# Neural-network predictions for materials that may not exist

RbLa2NbO6 in C2/m, No. 12 by ML-r2SCAN meta-GGA -> rigidity modulus 40.6 GPa
Sb2O3 in Pnma, No. 62, O and Sb on each other's sites, charge: 0 by ML-r2SCAN+rVV10 -> defect formation energy E_form of a closely spaced antisite pair 5.08 eV
MgSe in P63/m, No. 176, neutral missing Se atom, Se-rich growth conditions by ML-r2SCAN+rVV10 -> E_f 4.24 eV
LaZn5(0001)/Cu(111) junction, coincidence cell 2 by ML-r2SCAN+rVV10 (remark: this method failed a lab check) -> work of separation per unit area 3.08 J/m^2
Ca4Ta3AuO13 in P312, No. 149, W on the Ta site by ML-DD-RSH-CAM (remark: further charges may be stable) -> acceptor ionization energy (0/-) 3.90 eV
ordered RhGa0.5Al0.5 in Pmma, No. 51 by ML-r2SCAN meta-GGA -> average linear thermal expansion coefficient at room temperature 9.9 ppm/°C
AgTaWO6 in P-31c, No. 163 by ML-r2SCAN meta-GGA -> electron band mass 1.77 m₀
Ca3Ga2Ge3O12 garnet by ML-r2SCAN meta-GGA (remark: without LO-TO splitting) -> top zone-centre optical mode 821 cm⁻¹
Al2Te2O9 in R-3c, No. 167 by ML-r2SCAN meta-GGA -> electronic dielectric permittivity ε_el (r2SCAN meta-GGA) 3.84
melt-quenched amorphous As–Te (28 at.% As and 72 at.% Te) by ML-r2SCAN+D3 (remark: a learned potential made the glass) -> formation energy per atom (ΔE_f) 0.12 eV atom⁻¹
melt-quenched amorphous Ge–As–Se (47 at.% Ge, 34 at.% As and 19 at.% Se) by ML-r2SCAN+rVV10 (remark: a learned potential made the glass) -> modulus of elasticity 44.6 GPa
Cs2KRh(CN)6 in P21/c by ML-r2SCAN meta-GGA -> electron band mass 17.4 m₀
Nb3Mo3Al2 in Pmm2, No. 25 by ML-r2SCAN meta-GGA -> bulk modulus K 197 GPa
Ca2La9Al3Po18Ge in I-4, No. 82, Ge and Ca on each other's sites, charge: 0 by ML-r2SCAN meta-GGA -> defect formation energy E_form of a closely spaced antisite pair 1.41 eV
B2Se3 in R32, No. 155, F on the Se site by ML-HSE06 hybrid DFT (remark: further charges may be stable) -> acceptor ionization energy (0/-) 1.89 eV
YC2/diamond(001) by ML-r2SCAN with HSE06 band edges (remark: this method failed a lab check) -> Schottky barrier height for electrons 4.44 eV